Nb<sub>2</sub>Si<sub>3</sub>As [P4mm]
functional: ML-DFT-r2SCAN
elastic shear modulus: 127 GPa